Estimates, from a fitted model

Columns: ML-estimated elastic constant C12 [gigapascals]; ML-estimated characteristic Debye temperature [kelvins]; ML-estimated thermal conductivity [W/(m K)]; ML-estimated rigidity modulus [GPa]; ML-estimated melting point [K]
KGaS2 | 23.0 249 2.8 14 1174
PbMg0.47Nb0.53O3 | 83 343 1.6 59 1598
Ta3Ge | 133 257 12 80 2453
Pt0.08W0.92 | 207 349 23 140 2996
TaCo | 179 334 21 90 2042
ErSi3 | 58 412 22 56 1396
HoCo2B2O | 130 482 14 100 1893
Rb2AgBiCl6 | 20.9 164 0.43 9 760
I2O (Pn-3m, no. 224) | 14.5 133 1.7 9 484
Im-3m V0.7Mo0.3 | 154 378 42 53 2147
Fe5.38Nb7.62 | 129 394 9 78 1744
Ag0.92Sn0.08 | 78 200 80 26 1011
Tb2Zr2O7 | 106 521 2.0 90 2527
RbFe4F13 (I4/m, no. 87) | 29.8 352 2.8 26 947
Cu0.55In0.02Ni0.03Sn0.4 | 66 276 39 38 886
TbNbS4 | 37.7 292 1.7 31 1588
LuTi2B2C | 89 574 28 130 2444
K0.02Tl1.98O3 | 98 249 3.1 36 1311
HoV2HgB2 | 82 425 10 100 1820
Cd2Si2C | 61 336 9 44 1078
RbBaF3 | 22.0 245 1.9 17 1299
LuRh2Cl2C | 53 226 3.3 31 1166
SeF6 | 3.35 152 1.5 4.3 154
Cs2NaLaI6 | 8.3 108 0.42 5.9 902